Within ML-r2SCAN+rVV10, Hf(0001) on BaO(110) (rock salt structure) (remark: this method failed a lab check) is found to have a W_sep of 1.9 J m⁻².
Within ML-r2SCAN+rVV10, tetragonal Cu₂ZnSiTe₄(110) on a rhombohedral BaTiO₃(112̄0) substrate (remark: this method failed a lab check) is found to have a W_sep of 0.7 J m⁻².
NiAl(110) in contact with Li₃PO₄(110) was studied in ML-r2SCAN+rVV10 with HSE06 band edges, where its electron Schottky barrier equals 4.5 eV.
An aluminum-on-indium antisite defect (Al_In) in AlInS₄Sr (P4/nbm) (optimal growth conditions for forming the defect) was studied in ML-r2SCAN with HSE06 band edges (remark: further charges may be stable), where its formation energy with the Fermi level at midgap equals 0.0 eV.
Within ML-r2SCAN+rVV10, SiGe4Pb2S12 (Ccc2) is found to have an estimated VBM–CBM gap of 2.4 eV.
Within ML-r2SCAN+rVV10, cubic GaSb(110) on a tetragonal CaHBr(001) substrate (remark: this method failed a lab check) is found to have a W_sep of 0.2 J m⁻².
Within ML-r2SCAN+rVV10, trigonal HfS₂(0001) on a tetragonal CuInSe₂(101) substrate (remark: this method failed a lab check) is found to have a W_sep of 0.2 J m⁻².
Within ML-r2SCAN+rVV10, LiRbSe₃U (Cmcm) is found to have a ΔHf of -1.6 eV atom⁻¹.
La on Ba's site in Ba2CaTe3 (P-3m1) (in the growth that favours it most) was studied in ML-r2SCAN+rVV10 with HSE06 band edges (remark: further charges may be stable), where its formation energy with the Fermi level at midgap equals -0.8 eV.
CMgN₇Ta₄ (C2/m) was studied in ML-HSE06, where its estimated VBM–CBM gap equals 0.2 eV.
A dilute solid solution of germanium in C (P6₃/mmc) was studied in ML-r2SCAN+rVV10, where its impurity solution energy relative to its pure element equals 6.0 eV.
Within ML-r2SCAN+rVV10 with HSE06 band edges, Cu₃Au(111) in contact with Ta₂O₅(100) is found to have an electron Schottky barrier of 0.6 eV.
Cobalt diffusing interstitially in Co₃In (Pm3̄m) (path: the easiest) was studied in ML-r2SCAN on a learned potential's paths, where its migration barrier equals 0.3 eV.
Within ML-r2SCAN+rVV10 with HSE06 band edges, Im-3m Ta(110) on R-3m LaCuO2(01-12), fit 2 (remark: this method failed a lab check) is found to have an electron Schottky barrier of 1.2 eV.
CLa₂N₂O₄Si (P2₁/c) was studied in ML-HSE06, where its electronic dielectric constant equals 3.7.
amorphous Si68Ca32 oxynitride with 49% N was studied in ML-r2SCAN+rVV10 (remark: a learned potential made the glass), where its per-atom formation energy equals -2.2 eV atom⁻¹.
Within ML-r²SCAN, BaIn₃La₄PdRa₃ (R3m) is found to have a bulk elastic modulus of 23 GPa.
I4/mmm ZrH2(101) on Fm-3m Rb2PtCl6(111) was studied in ML-r2SCAN+rVV10 with HSE06 band edges (remark: this method failed a lab check), where its electron Schottky barrier equals 0.6 eV.
A native carbon interstitial (Cᵢ) in C₅H₉N₉ (P2₁/m) (optimal growth conditions for forming the defect) was studied in ML-r2SCAN with HSE06 band edges (remark: further charges may be stable), where its formation energy with the Fermi level at midgap equals 3.4 eV.
Within ML-r2SCAN+rVV10, the NaS₄Tl₂U (101̄) surface (P2/m) is found to have a surface formation energy of 0.4 J m⁻².
Within an ML model of the study of adsorption in HSE06 (starting from r2SCAN's structures), the (100) surface of MgIn2S4 (I-4) is found to have a hydrogen adsorption energy calculated with the HSE06 hybrid functional of 0.3 eV.
Ca₂CoO₆Ta (P2₁/c) was studied in ML-r2SCAN+U, where its average linear thermal expansivity at room temperature equals 7 ppm/°C.
Ba2SrPuO6 (P21/c) was studied in ML-r2SCAN+U and HSE06, where its electronic dielectric constant equals 3.9.
Within ML-r²SCAN, a RhTe₂/β-Ga₂O₃(100) stack is found to have an areal energy density of the interface of 1.2 J m⁻².
Within ML-HSE06, MgO₆Sr₂Te (Fm3̄m) is found to have an electronic dielectric constant of 3.4.
Within ML-r2SCAN+rVV10, amorphous Hf₀.₇₆Al₀.₂₄O₀.₉₂N₀.₆₄ (remark: a learned potential made the glass) is found to have a Young's modulus of 167 GPa.
Within ML-RPBE, the PW (100) surface (P2₁3) is found to have an Ead of S using RPBE of -1.6 eV.
YZr2TaO8 (P2/c) (at 300 K) was studied in ML-r²SCAN, where its kL (no isotope scattering) equals 5 W/m-K.
FeGe₂O₁₆SbTi₄ (C2/m) was studied in ML-r2SCAN+U, with PBEsol+U's ε∞, where its static relative permittivity equals 48.
Within ML-r²SCAN, the (201) surface of B6NiPt (Pm-3) is found to have a surface formation energy of 1.6 J m⁻².
Within ML-r2SCAN+U, Cr2GeO4 (R3) (at 300 K) is found to have a kL (no isotope scattering) of 13 W/m-K.
Within ML-HSE06, LiGaAs2O7 (C2) is found to have an electronic dielectric constant of 3.1.